Sc2Mg2Ag3 in R-3m / ML-r²SCAN / plasma frequency: 3.47 eV
Sc8NiAgPd2Pt2Rh2 in I4/mmm / ML-r²SCAN / bulk modulus: 130 GPa
Sr2P2O7 in C2/m, O vacancy / ML-HSE (remark: further charges may be stable) / transition level above valence band (+1/0): 2.50 eV
SrSnO3 in Pnma, neutral Sr-site vacancy (V(Sr)), Sr-rich conditions / ML-r²SCAN / formation energy: 10.38 eV